Estimates, from a fitted model

For each compound: ML-estimated Debye temperature Θ_D [kelvins]; ML-estimated modulus of elasticity [GPa]; ML-estimated CTE [10⁻⁶/K]; ML-estimated bulk modulus K [GPa]
Mn₂La₂O₅ 380 144 12.8 120
AgNi₂Hf 292 162 11.8 157
GdSn₀.₆₈Ge₁.₃₂ 249 96 14.3 70
TiPPd 374 188 11.9 168
TlIr₂Te₃.₈₈O₀.₁₂ (space group #164) 149 59 12.6 54
PdGaBa (space group #191) 172 43.6 16.2 47.4
Ge₂S 274 55 16.8 34.2
Rh₄Sr₃Ge₄ (space group #217) 249 99 11.9 97
YbSb₂Cu₄ 217 74 16.3 85
SmMn4I 245 80 21.2 61
Mo₀.₉₈Re₀.₀₂ 451 327 5.2 266
SrCu₂As₁.₃₃Sb₀.₆₇ (space group #139) 234 66 18.5 63
In4Zn5Bi5 145 42.6 16.3 43.1
Zn₀.₈₉Cu₀.₁₁O 410 112 5.2 141
Zn2V1.92Fe0.08O7 392 82 7.4 69
Mo₅Si₀.₃B₂.₇ 556 409 7.1 298
Mn2CoSi 521 285 10.8 196
In0.5Sb0.5Ti3 (space group P63/mmc) 308 128 11.7 111
Au₉In₁₅Mg₂SmCe₆ 198 83 16.1 77
IrPrSi₃ 380 178 10.5 131
In₃Au₃Ca 183 70 17.9 77
PdSnMn₃ 282 112 16.6 87
Pb₂Cs 98.3 18.7 32.6 16.1
Dy11Cd2Ir 183 66 11.3 54